Estimates, from a fitted model

For each compound: ML-estimated formation enthalpy [eV/at.]; ML-estimated temperature of fusion [K]; ML-estimated shear modulus [GPa]; ML-estimated Debye temperature [kelvin]; ML-estimated volume per atom [Å³]
SrAlSiO4F: -3.6 1800 70 600 11.5
zinc dihydride (ZnH2): 0.04 420 15.6 330 11.1
Sm2EuCN3Cl4: -1.9 1200 25.0 250 19.3
Si3N5 [I4/mcm]: -0.9 1700 243 1200 8.5
Ti3Nb3V2Bi9O32: -2.2 1300 45.6 320 13.4
Zr3P2: -1.4 2300 70 370 18.3
ZnMo: -0.03 1700 81 400 14.9
FBr [No. 63]: -0.57 250 6.2 150 22
manganese disilicide (MnSi2): -0.28 1500 119 730 12.2
Mn(PO2)2: -2.1 980 26.9 390 13.3
Cd(BeN)2 [No. 140]: -0.65 1700 88 560 9.6
Ta2Au: -0.10 2300 79 260 17.5
Y5In4: -0.58 1500 27.5 220 27
bromine(V) oxide (Br2O5): 0.03 380 11.4 220 15.9
LiBaN: -0.57 1100 18.6 240 20
Na2N2 [No. 71]: -0.09 720 20.1 380 14.6